ML-r²SCAN+rVV10 gives the (010) BBiMnY2 surface in P2/c a vacuum work function of 3.84 eV.
ML-r²SCAN with HSE06 band edges gives a substitutional niobium impurity at the titanium site in ordered Hf0.875Ti0.125O2 in P1 (in the growth that favours it most) (remark: further charges may be stable) a formation energy with the Fermi level at midgap of -0.43 eV.